Estimates, from a fitted model

For each compound: ML-estimated ε_0; ML-estimated forbidden gap [electronvolts]; ML-estimated Youngs modulus [GPa]; ML-estimated average atomic volume [Å³]
Zn₁.₈₅Sr₀.₁₅PN₃ 11.0 3.61 225 11.05
Dy₂NbAlRu₂O₁₁ 20.3 1.34 185 11.79
Li3InGe4RuO13 10.1 2.68 119 11.48
K0.03Na0.97Br 6.2 6.98 27.9 27.1
bismuth mercury selenide (Bi₂HgSe₄) 79 0.60 41.9 27.9
beryllium magnesium selenide (Be₀.₂₇Mg₀.₇₃Se) 7.6 4.35 58 23.2
Sr2Ti(HfO4)2 40.7 3.59 214 13.16
lithium tantalum zinc oxide (Li₁₀Ta₄ZnO₁₆) 16.9 4.76 153 9.68